Mn2Pt9In (P4/mmm)
functional: ML-r²SCAN
transverse wave speed c_T: 2.10 km s⁻¹

AuMoMn (P4/nmm)
functional: ML-r²SCAN
real part ε_1 of the complex permittivity for 633 nm light: 2.6